These calculated values have been blurred a little, so none is exact

At the approximate HSE06 hybrid DFT level, a pair made of a nitrogen dopant on an oxygen site and a nitrogen dopant on an oxygen site in baddeleyite-type hafnium oxide shows a binding energy (energy released on pairing) for N_O^• + N_O^•• ⇌ (N_O–N_O)^••• of 3.04 eV.